# Learned estimates of DFT results for real and hypothetical materials (not simulated directly)

SrY3Cu3Sb4Pd (F-43m), at 300 K by ML-DFT (r2SCAN) → wavenumber below which vibrational modes carry 50% of the heat current 46.8 cm⁻¹
tetragonal As4GeSiZn2 (No. 82), at T = 300 K by ML-r²SCAN+rVV10 → wavenumber below which vibrational modes carry 50% of the heat current 46.8 cm⁻¹
hexagonal GeK2O9Si3 (No. 176), at T = 300 K by ML-DFT (r2SCAN) → wavenumber below which vibrational modes carry 50% of the heat current 68.2 cm⁻¹
rhombohedral Ag3BiMg2O6 (No. 167), at T = 300 K by ML-DFT (r2SCAN) → wavenumber below which vibrational modes carry 50% of the heat current 55.5 cm⁻¹
monoclinic B2Eu3O6 (No. 15), at T = 300 K by ML-DFT (r2SCAN) → wavenumber below which vibrational modes carry 50% of the heat current 43.9 cm⁻¹
monoclinic Ba3CoMg2S12SiSn2 (No. 8), at T = 300 K by ML-r²SCAN+rVV10 → wavenumber below which vibrational modes carry 50% of the heat current 30.8 cm⁻¹
orthorhombic BaKO4Sb (No. 62), at T = 300 K by ML-r²SCAN+U → wavenumber below which vibrational modes carry 50% of the heat current 41.0 cm⁻¹
triclinic Ca6NbO16V3 (No. 1), at T = 300 K by ML-DFT (r2SCAN) → wavenumber below which vibrational modes carry 50% of the heat current 58.7 cm⁻¹
trigonal MoO6PdSr (No. 149), at T = 300 K by ML-DFT (r2SCAN) → wavenumber below which vibrational modes carry 50% of the heat current 62.6 cm⁻¹
monoclinic C2H3KS3 (No. 14), at T = 300 K by ML-r²SCAN+rVV10 → wavenumber below which vibrational modes carry 50% of the heat current 34.4 cm⁻¹
tetragonal FeNiSn2Ta2 (No. 122), at T = 300 K by ML-DFT (r2SCAN) → wavenumber below which vibrational modes carry 50% of the heat current 66.4 cm⁻¹
orthorhombic CaO8Sc2Y2Zn (No. 62), at T = 300 K by ML-DFT (r2SCAN) → wavenumber below which vibrational modes carry 50% of the heat current 59.7 cm⁻¹
rhombohedral InSSi (No. 166), at T = 300 K by ML-r²SCAN+rVV10 → wavenumber below which vibrational modes carry 50% of the heat current 60.8 cm⁻¹
hexagonal Br2H12Sr7 (No. 174), at T = 300 K by ML-DFT (r2SCAN) → wavenumber below which vibrational modes carry 50% of the heat current 63.0 cm⁻¹
monoclinic AlCrIn2Se6 (No. 15), at T = 300 K by ML-DFT (r2SCAN) → wavenumber below which vibrational modes carry 50% of the heat current 27.8 cm⁻¹
rhombohedral Ba8Br18S3Sr4 (No. 146), at T = 300 K by ML-r²SCAN+rVV10 → wavenumber below which vibrational modes carry 50% of the heat current 21.8 cm⁻¹
Mg6Sn2Ge (Immm), at 300 K by ML-DFT (r2SCAN) → wavenumber below which vibrational modes carry 50% of the heat current 55.9 cm⁻¹
trigonal As2Rb2Se6Zr (No. 147), at T = 300 K by ML-r²SCAN+rVV10 → wavenumber below which vibrational modes carry 50% of the heat current 31.8 cm⁻¹
NaTa3B2O11 (Pmn21), at 300 K by ML-DFT (r2SCAN) → wavenumber below which vibrational modes carry 50% of the heat current 65.1 cm⁻¹
orthorhombic C4CdHgO12Rb4 (No. 63), at T = 300 K by ML-DFT (r2SCAN) → wavenumber below which vibrational modes carry 50% of the heat current 32.7 cm⁻¹
monoclinic germanium(IV) sulfate (No. 15), at T = 300 K by ML-r²SCAN+rVV10 → wavenumber below which vibrational modes carry 50% of the heat current 59.6 cm⁻¹
monoclinic Ag3S4Ta (No. 3), at T = 300 K by ML-r²SCAN+rVV10 → wavenumber below which vibrational modes carry 50% of the heat current 18.2 cm⁻¹
SrSeO4 (I41/a), at 300 K by ML-DFT (r2SCAN) → wavenumber below which vibrational modes carry 50% of the heat current 62.0 cm⁻¹
rhombohedral Al2C3Ga6P4 (No. 166), at T = 300 K by ML-DFT (r2SCAN) → wavenumber below which vibrational modes carry 50% of the heat current 70.3 cm⁻¹